Surrogate-model predictions

When the nearest-neighbour pair of substitutional In on the Ti site and substitutional F on the O site in rutile TiO2 is calculated with ML-predicted HSE06 (remark: shallow levels aren't counted), the transition level above valence band (0/-1) is 3.08 eV.
We ran ML-predicted r2SCAN on mobile interstitial Co in the +3 charge state in HfSiO4 (I41/amd) (zircon-type) and found that its migration barrier is 1.13 eV.